Predictions of a model fitted to DFT for real and hypothetical materials (not calculations).

a crystalline TaVN2/amorphous HfSiO4 stack, with 2 O/nm² at the interface was studied in ML-r2SCAN (remark: a learned potential made the glass; this method failed a lab check), where its metal gate effective work function equals 4.55 eV.
Na3Tb2SbPb2O11 (P1) was studied in ML-r2SCAN+rVV10, where its effective hole mass equals 5.0 m_0.
A native S interstitial (S_i) in Cs3GaS3 (C2/m) was studied in ML-HSE06 (remark: further charges may be stable), where its (+1/0) thermodynamic transition level above the valence band edge equals 0.47 eV.
Within ML-r2SCAN+rVV10, Li2SiTeSe2 (Cmc2_1) (T/K = 300) is found to have an isotopically pure lattice thermal conductivity of 3.7 W/(m·K).
The (310) surface of Sr4Si2Bi (I-42d) was studied in ML-r2SCAN, where its specific surface energy equals 0.59 J m-2.
the Ni3Si–InGaAs2(001) interface was studied in ML-r2SCAN with HSE06 band edges (remark: this method failed a lab check), where its n-type Schottky barrier equals 0.02 eV.
RhFe13 (C2/m) was studied in ML-r2SCAN, where its shear modulus equals 69 GPa.
Within ML-DD-RSH-CAM, Sb on Ge's site in Ge4SeS3 (P-1) (remark: further charges may be stable) is found to have a (0/-1) thermodynamic transition level above the valence band edge of 1.34 eV.
Within ML-r2SCAN, AgP3O8 (C2/m) is found to have a static εr of 6.10.
Within ML-r2SCAN+rVV10, the Ti(10-10)–1L-PbI2 interface is found to have an unrelaxed W_sep of 2.64 J m-2.
Within ML-r2SCAN, InNi10GePt2 (R3) is found to have a shear modulus of 74 GPa.
Pd14Ag4Hg16Cd15S10 (P-4m2) was studied in ML-r2SCAN+rVV10, where its formation energy equals -0.32 eV per atom.
Within ML-r2SCAN, ordered CuIn0.5Ga2.5As2S2 (P-4m2) is found to have an estimated band-gap energy of 0.37 eV.
Within ML-r2SCAN+rVV10, C6H6O6 (P2_1/c) is found to have a formation energy of -0.66 eV per atom.
BiPd2Te3 (P2_12_12_1) was studied in ML-r2SCAN+rVV10, where its formation energy equals -0.31 eV per atom.
amorphous SiO2/HfO2 with an oxide layer of 50% Sr and 50% Nb was studied in ML-r2SCAN (remark: a learned potential made the glass; this method failed a lab check; the HfO2 is largely crystalline), where its threshold voltage shift equals -0.661 V.
Within ML-r2SCAN+rVV10 with HSE06 band edges, Ru(0001)/scheelite-structured BaWO4(001) is found to have an n-type Schottky barrier of 2.04 eV.
Within ML-r2SCAN, YCoSi3 (I4mm) is found to have a plasma energy ħω_p of 4.03 eV.
The (0001) surface of BaZr2O6 (P-31m) (from the bulk band edges) was studied in ML-r2SCAN, where its ionization potential (IP) equals 4.33 eV.
the Al0.625Ga0.375As0.8125P0.1875/InxAl1−xAs (x = 0.5625) interface, (001) orientation, at the in-plane lattice constant of In0.048Ga0.952As was studied in ML-HSE06 with spin–orbit coupling (remark: this method failed a lab check), where its CBM of In0.5625Al0.4375As relative to Al0.625Ga0.375As0.8125P0.1875 equals -0.20 eV.
Within ML-r2SCAN, Mn2VGeC (C2/m) is found to have a plasma energy ħω_p of 2.16 eV.
Within ML-r2SCAN+rVV10, the Pt(111)–1L-PdS2 interface is found to have an unrelaxed W_sep of 1.49 J m-2.
Within an ML model of the study of adsorption in HSE06 (starting from r2SCAN's structures), the (001) surface of HoAgZn2 (P4/nmm) is found to have a HSE06-calculated oxygen adsorption energy ΔE_O of -1.53 eV.
Hf2TiGeO8 (I-42m) was studied in ML-r2SCAN, where its ε∞ equals 4.98.
SrBiO3 (Pm-3m) was studied in ML-r2SCAN, where its plasma energy ħω_p equals 3.93 eV.
the InxAl1−xAs (x = 0.3125)/HgxCd1−xSe (x = 0.0625) interface, (001) orientation, at the in-plane lattice constant of GaAs0.3125Sb0.6875 was studied in ML-HSE06 with spin–orbit coupling (remark: this method failed a lab check), where its CBM of Hg0.0625Cd0.9375Se relative to In0.3125Al0.6875As equals -0.91 eV.
Within ML-HSE06, Al replacing Zr (Al_Zr) in Zr3SiO8 (I-42m) (remark: further charges may be stable) is found to have a (0/-1) thermodynamic transition level above the valence band edge of 0.78 eV.
Within ML-DD-RSH-CAM, P replacing Si (P_Si) in NaSi (C2/c) (remark: further charges may be stable) is found to have a (0/-1) thermodynamic transition level above the valence band edge of 1.59 eV.
Within ML-r2SCAN, a dilute Fe impurity in In (I4_1/amd) is found to have an enthalpy of solution from the pure element of 1.40 eV.
Within ML-r2SCAN+rVV10, the (100) facet of TiGe8Si3Se24 (C2) is found to have an ionization potential (IP) of 5.75 eV.
GdTl2O4 (P-3m1) was studied in ML-r2SCAN, where its formation energy equals -1.75 eV per atom.
Within ML-r2SCAN, the (112) facet of Zr12Sb3Pd6Au5F10 (I4/mcm) is found to have a workfunction of 3.84 eV.